Machine-learning estimates, not calculations

crystal & symmetry & system & functional & result \\
\hline
rock-salt MgO & - & nearest-neighbor pair of a Sr atom occupying a Mg site and B in place of one Mg atom & ML-predicted HSE06 & neutral complex dissociation energy 0.52 eV \\
hexagonal La2O3 & P-3m1 & La interstitial as a nearest neighbour of substitutional C on the O site & ML-estimated HSE06 & binding energy of the pair in charge state +1 1.97 eV \\
alpha-quartz SiO2 & P3221 & substitutional B on the Si site with one Na atom in place of a host Si atom as its nearest neighbour & surrogate HSE06 & binding energy (positive if they attract) (B_Si(-1) + Na_Si(-1) → B_Si–Na_Si(-2)) 0.87 eV \\
4H-SiC & - & Sb-on-Si substitution and substitutional Mg on the C site side by side & ML-HSE06 & binding energy when E_F lies at the valence band's top -0.34 eV \\
polar orthorhombic HfO2 & - & As_Hf-Ti_Hf complex & ML-predicted HSE06 & pair binding energy (As_Hf(+1) + Ti_Hf(+1) → As_Hf–Ti_Hf(+2)) 0.31 eV \\
α-Al2O3 & - & Mn_Al-N_O complex & ML-HSE06 & binding energy for E_F pinned at the valence band's top -1.4 eV \\
rutile TiO2 & P42/mnm & Si at a Ti site paired with a Te_O substitution & ML-predicted HSE06 & pair binding energy (Si_Ti(+1) + Te_O(+6) → Si_Ti–Te_O(+7)) 0.74 eV \\
β-Si3N4 & - & 1NN complex of S substituting for N with Si at a site normally held by N & ML-HSE06 & complex binding energy for total charge +2 -0.42 eV \\
wurtzite GaN & P63mc & C on N's site next to interstitial F & estimated HSE06 & energy gain upon C_N(+1) + F_i(+1) → C_N–F_i(+2) 2.68 eV \\
C & Fd-3m & complex of substitutional K on the C sublattice and an extra, interstitial Be atom & ML-HSE06 & binding energy with pair and constituents neutral 5.2 eV \\
zinc-blende CdTe & F-43m & Br on Te's site next to O on Te's site & ML-HSE06 & binding energy (positive if they attract) (Br_Te(+1) + O_Te(0) → Br_Te–O_Te(+1)) 0.16 eV \\
Hf0.5Zr0.5O2 in hafnia's polar orthorhombic form, with Hf and Zr in alternate (001) planes & - & first-neighbour pair formed by one Cr atom in an interstitial position and the Si_Zr substitutional defect & estimated HSE06 & binding energy for E_F pinned at the host's own trapped hole's level 0.69 eV \\
bixbyite Sc2O3 & - & substitutional F on the O sublattice next to N on the O site & estimated HSE06 & Fermi-level-dependent binding energy at the conduction band's bottom -0.06 eV \\
h-BN & P63/mmc & C in place of one B atom next to substitutional Se on the N sublattice & ML-estimated HSE06 & binding energy of the complex formed via C_B(0) + Se_N(0) → C_B–Se_N(0) 2.24 eV \\
rutile GeO2 & - & complex of the S-on-O substitution and one Hf atom in place of a host Ge atom at nearest-neighbour separation & ML-estimated HSE06 & charge-neutral pair binding energy -0.27 eV \\
fluorite CeO2 & - & P_O substitution paired with a V_Ce vacancy & ML-predicted HSE06 & binding energy for P_O(+3) + v_Ce(-4) → P_O–v_Ce(-1) 4.31 eV \\